Properties predicted by machine learning

At the ML-r²SCAN+U level, Cr₃Si₄O₁₂ (space group P2₁, monoclinic) (300 K) shows a lattice thermal conductivity κ_pure of isotopically pure material of 6 W m⁻¹ K⁻¹.

At the ML-r2SCAN level, the (010) surface of Sc3InO6 (space group Cmc21) shows a surface energy γ of 1.3 J/m^2.

At the ML-r²SCAN+rVV10 with HSE06 band edges level, the HfRu(111) (Pm3̄m)/Xe(111) (Fm3̄m) contact (remark: this method failed a lab check) shows a Schottky barrier Φ_n of 2.2 eV.

At the ML-r2SCAN level, CaMg₆Co₃As₆Ru₅ (space group Imm2, orthorhombic) shows a shear modulus of 63 GPa.

At the ML-r²SCANh level, Mg₂Sn₂AsP₂N (space group P2₁2₁2₁, orthorhombic) shows an ε(0) of 11.

At the ML-r2SCAN level, amorphous 82.4TiO₂–17.6Ta₂O₅ (mol%) (remark: a learned potential made the glass) shows a low-frequency dielectric constant of 27.

According to ML-r²SCAN+rVV10, amorphous S26Sn26Ga25Zn23 oxide (remark: a learned potential made the glass) has a mass per unit volume of 4.9 g/cc.

At the ML-r2SCAN level, AlMo₇ (space group P4/mmm, tetragonal) shows a bulk modulus B_0 of 245 GPa.